Properties predicted by machine learning for possibly hypothetical materials:

ML-r2SCAN+rVV10 predicts that a RuAl(110) coating on TaN-terminated Ta2N(10−11) (ε-Fe2N type) (remark: this method failed a lab check) has a work of interfacial separation per unit area of 3.3 J/m^2.

ML-r2SCAN+rVV10 gives a Pb(001) coating on Sc2Si2O7(110) (thortveitite type) (remark: this method failed a lab check) a work of interfacial separation per unit area of 0.3 J/m^2.

ML-r2SCAN+rVV10 gives a Co(0001) coating on V-terminated SrVO3(001) (cubic perovskite type) (remark: this method failed a lab check) a work of interfacial separation per unit area of 1.9 J/m^2.

ML-r2SCAN+rVV10 predicts that a CoAl(110) coating on TiO2(110) (rutile structure) (remark: this method failed a lab check) has a work of interfacial separation per unit area of 1.4 J/m^2.

ML-r2SCAN+rVV10 predicts that CuPd(110) on N-ended Ta2N(0001) (ε-Fe2N structure) (remark: this method failed a lab check) has a work of interfacial separation per unit area of 2.2 J/m^2.

ML-r2SCAN+rVV10 predicts that a Pd(111) coating on CoSi(110) (FeSi type) (remark: this method failed a lab check) has a work of interfacial separation per unit area of 3.9 J/m^2.

ML-r2SCAN+rVV10 gives a Sr(111) coating on Al2O3(01−12) (corundum structure) (remark: this method failed a lab check) a work of interfacial separation per unit area of 1.2 J/m^2.

ML-r2SCAN+rVV10 gives V(110) on V-ended SrVO3(001) (cubic perovskite structure) (remark: this method failed a lab check) a work of interfacial separation per unit area of 4.1 J/m^2.

ML-r2SCAN+rVV10 gives La(111) on Zr-ended SrZrO3(101) (orthorhombic perovskite structure) (remark: this method failed a lab check) a work of interfacial separation per unit area of 1.6 J/m^2.

ML-r2SCAN+rVV10 gives a Fe(110) coating on Mg2SiO4(100) (olivine type) (remark: this method failed a lab check) a work of interfacial separation per unit area of 1.2 J/m^2.

ML-r2SCAN+rVV10 gives a Pt(111) coating on WSi2(110) (molybdenum disilicide type) (remark: this method failed a lab check) a work of interfacial separation per unit area of 4.8 J/m^2.

ML-r2SCAN+rVV10 predicts that a Ru(0001) coating on SrO-terminated SrTiO3(001) (cubic perovskite type) (remark: this method failed a lab check) has a work of interfacial separation per unit area of 0.9 J/m^2.

ML-r2SCAN+rVV10 gives a W(110) coating on VB(101) (CrB type) (remark: this method failed a lab check) a work of interfacial separation per unit area of 5.3 J/m^2.

ML-r2SCAN+rVV10 predicts that a Rh(001) coating on NiSi(011) (MnP type) (remark: this method failed a lab check) has a work of interfacial separation per unit area of 4.7 J/m^2.

ML-r2SCAN+rVV10 predicts that a Cu(001) coating on BaWO4(001) (scheelite type) (remark: this method failed a lab check) has a work of interfacial separation per unit area of 0.6 J/m^2.

ML-r2SCAN+rVV10 predicts that a Pt3Sn(111) coating on C-terminated W2C(110) (ζ-Fe2N type) (remark: this method failed a lab check) has a work of interfacial separation per unit area of 2.9 J/m^2.

ML-r2SCAN+rVV10 gives an AgMg(110) coating on Al2O3(01−12) (corundum structure) (remark: this method failed a lab check) a work of interfacial separation per unit area of 1.2 J/m^2.

ML-r2SCAN+rVV10 gives a Ni(001) coating on B-terminated ScB2(11−21) (aluminium diboride type) (remark: this method failed a lab check) a work of interfacial separation per unit area of 4.9 J/m^2.

ML-r2SCAN+rVV10 predicts that Rh(111) on MoB(110) (α-MoB structure) (remark: this method failed a lab check) has a work of interfacial separation per unit area of 4.6 J/m^2.

ML-r2SCAN+rVV10 gives a Pt3Sn(111) coating on SrF2(111) (fluorite type) (remark: this method failed a lab check) a work of interfacial separation per unit area of 0.5 J/m^2.

ML-r2SCAN+rVV10 predicts that Pd(111) on C-ended Ti3AlC(001) (antiperovskite structure) (remark: this method failed a lab check) has a work of interfacial separation per unit area of 4.4 J/m^2.

ML-r2SCAN+rVV10 gives a Cu(111) coating on CaTiO3(100) (orthorhombic perovskite type) (remark: this method failed a lab check) a work of interfacial separation per unit area of 0.9 J/m^2.

ML-r2SCAN+rVV10 gives a Zn(0001) coating on Mo2C(110) (ζ-Fe2N type) (remark: this method failed a lab check) a work of interfacial separation per unit area of 3.0 J/m^2.

ML-r2SCAN+rVV10 predicts that a Ni(001) coating on B-terminated TiB2(0001) (aluminium diboride type) (remark: this method failed a lab check) has a work of interfacial separation per unit area of 5.5 J/m^2.

ML-r2SCAN+rVV10 gives an Au(001) coating on SrO(001) (rock salt type) (remark: this method failed a lab check) a work of interfacial separation per unit area of 0.9 J/m^2.

ML-r2SCAN+rVV10 predicts that an Ir(001) coating on N-terminated Ta2N(11−21) (ε-Fe2N type) (remark: this method failed a lab check) has a work of interfacial separation per unit area of 4.0 J/m^2.

ML-r2SCAN+rVV10 gives a RuAl(110) coating on Ta2C(01−12) (anti-CdI2 type) (remark: this method failed a lab check) a work of interfacial separation per unit area of 3.9 J/m^2.

ML-r2SCAN+rVV10 gives K(110) on Al-ended Ti3AlC2(0001) (312 MAX structure) (remark: this method failed a lab check) a work of interfacial separation per unit area of 0.8 J/m^2.

ML-r2SCAN+rVV10 gives a Na(110) coating on LaScO3(100) (orthorhombic perovskite type) (remark: this method failed a lab check) a work of interfacial separation per unit area of 0.6 J/m^2.

ML-r2SCAN+rVV10 gives a TiAl(101) coating on Si-terminated La2SiO5(010) (X1 oxyorthosilicate type) (remark: this method failed a lab check) a work of interfacial separation per unit area of 1.2 J/m^2.

ML-r2SCAN+rVV10 gives a Ni(111) coating on OsB2(210) (ruthenium diboride type) (remark: this method failed a lab check) a work of interfacial separation per unit area of 3.8 J/m^2.

ML-r2SCAN+rVV10 predicts that an Al3Sc(111) coating on Mo2B(101) (CuAl2 type) (remark: this method failed a lab check) has a work of interfacial separation per unit area of 3.8 J/m^2.